# Machine-learning estimates for possibly hypothetical materials (not first-principles results)

Task: estimate the ML-r2SCAN meta-GGA result for the (210) surface of Rb2SnSrCl6 (space group Fm-3m).
Answer: surface energy γ 0.15 J m-2

Task: estimate the ML-r2SCAN meta-GGA result for AgSc3O (101) (space group P4/mbm).
Answer: surface energy γ 1.52 J m-2

Q: What does ML-r2SCAN meta-GGA give for Fe12Nb17 (100) (space group I-43m)?
A: The surface energy γ is 2.63 J m-2.

Task: estimate the ML-r2SCAN+rVV10 result for TiSi3Ru2O15 (111) (space group C2/m).
Answer: surface energy γ 0.63 J m-2

Q: What does ML-r2SCAN meta-GGA give for Sc4Zn6Fe2Ge3Ru (11-20) (space group R-3m)?
A: The surface energy γ is 1.41 J m-2.

Q: What does ML-r2SCAN meta-GGA give for Pb2RaOSe2 (01-13) (space group P-3m1)?
A: The surface energy γ is 0.28 J m-2.

Task: estimate the ML-r2SCAN meta-GGA result for the (100) surface of In4Sn3S12 (space group P-1).
Answer: surface energy γ 0.23 J m-2

Task: estimate the ML-r2SCAN+rVV10 result for the (11-1) surface of KSr2Bi6Au5 (space group Cm).
Answer: surface energy γ 0.57 J m-2

Q: What does ML-r2SCAN meta-GGA give for Re2U (001) (space group I4/mmm)?
A: The surface energy γ is 2.58 J m-2.

Q: What does ML-r2SCAN+rVV10 give for the (10-10) surface of BaHgSe2 (space group P3m1)?
A: The surface energy γ is 0.38 J m-2.

Q: What does ML-r2SCAN meta-GGA give for Ag3NdP2O8 (001) (space group P21/m)?
A: The surface energy γ is 0.50 J m-2.

Task: estimate the ML-r2SCAN meta-GGA result for the (0001) surface of Ho2Te2S (space group P-3m1).
Answer: surface energy γ 0.05 J m-2